Machine-learning estimates, not calculations

Task: estimate the estimated HSE06 result for W on Ti's site next to interstitial C in anatase TiO2 (I41/amd).
Answer: pairing energy (neutral defects, energy cost of separating the pair) 0.84 eV

Task: estimate the ML-predicted r2SCAN result for interstitial In diffusion in silicon (Si) (Fd-3m, no. 227) (diamond-cubic, neutral charge state).
Answer: migration barrier 1.31 eV

Q: What does ML-estimated HSE06 give for a Ni–Ge defect pair (Ni<sub>i</sub>–Ge<sub>Si</sub>) in 4H-silicon carbide (remark: shallow levels aren't counted)?
A: The charge-state transition level (+/0) referenced to the VBM is 1.03 eV.

Q: What does ML-predicted HSE06 give for Al on Ge's site next to Fe on Ge's site in alpha-quartz GeO2 (P3121)?
A: The pairing energy ((Al<sub>Ge</sub>-Fe<sub>Ge</sub>)<sup>2-</sup> from Al<sub>Ge</sub><sup>-</sup> + Fe<sub>Ge</sub><sup>-</sup>, energy cost of separating the pair) is -0.77 eV.

Q: What does ML-HSE06 give for C on Sr's site next to interstitial N in tetragonal SrTiO3 (I4/mcm) (remark: shallow levels aren't counted)?
A: The charge-state transition level (+/-) referenced to the VBM is 2.34 eV.

Q: What does ML-HSE06 give for Fe migration by the interstitial mechanism in HfO2 (P21/c) (monoclinic, charge +2)?
A: The migration barrier is 3.49 eV.

Task: estimate the ML-predicted r2SCAN result for diffusion of the O<sub>N</sub>-v<sub>N</sub> complex in aluminum nitride (AlN) (P6<sub>3</sub>mc, no. 186) (wurtzite, neutral charge state).
Answer: migration barrier 4.92 eV

Task: estimate the ML-estimated HSE06 result for a Li–Ca defect pair (LiAl–CaLa) in rhombohedral perovskite lanthanum aluminate.
Answer: pairing energy ((Ca<sub>La</sub>-Li<sub>Al</sub>)<sup>0</sup> from Ca<sub>La</sub><sup>-</sup> + Li<sub>Al</sub><sup>+</sup>, energy cost of separating the pair) 0.49 eV

Q: What does ML-predicted HSE06 give for a C–Al defect pair (CF–AlCa) in α-calcium fluoride (remark: shallow levels aren't counted)?
A: The charge-state transition level (+/0) referenced to the VBM is 4.7 eV.

Q: What does ML-predicted HSE06 give for the B–vacancy pair (VC–BC) in carbon (C) (Fd-3m, no. 227)?
A: The pairing energy ((B<sub>C</sub>-v<sub>C</sub>)<sup>0</sup> from B<sub>C</sub><sup>-</sup> + v<sub>C</sub><sup>+</sup>, energy cost of separating the pair) is 3.13 eV.

Q: What does ML-estimated HSE06 give for a F–Ta defect pair (F<sub>i</sub>–Ta<sub>Mo</sub>) in 2H-molybdenum disulfide (P6<sub>3</sub>/mmc, no. 194)?
A: The pairing energy ((Ta<sub>Mo</sub>-F<sub>i</sub>)<sup>-</sup> from Ta<sub>Mo</sub><sup>-</sup> + F<sub>i</sub><sup>-</sup> + h⁺, energy cost of separating the pair) is 0.05 eV.

Q: What does ML-predicted HSE06 give for C on O's site next to interstitial O in beta-Ga2O3 (C2/m)?
A: The pairing energy (neutral defects, energy cost of separating the pair) is 2.03 eV.